A fitted model's guesses for real and hypothetical materials.

amorphous Ti68Nb25La7 oxide by ML-r2SCAN+rVV10 (remark: a learned potential made the glass) => average cation coordination 5.8
amorphous 59.8SiO$_2$·27.8BaO·9.3GeO$_2$·3.1Al$_2$O$_3$ by ML-r2SCAN+rVV10 (remark: a learned potential made the glass) => average cation coordination 5.0
amorphous 71SnO$_2$·20TeO$_2$·9HfO$_2$ by ML-r2SCAN+rVV10 (remark: a learned potential made the glass) => average cation coordination 5.6
amorphous 43.9Sc$_2$O$_3$·56.1GeO$_2$ by ML-r2SCAN+rVV10 (remark: a learned potential made the glass) => average cation coordination 5.4